formula & space group & functional & root-mean-square Fermi velocity [×10⁵ m/s] \\
\hline
Ge7Rh2Sr3 & No. 65 & ML-DFT (r2SCAN) & 5.3 \\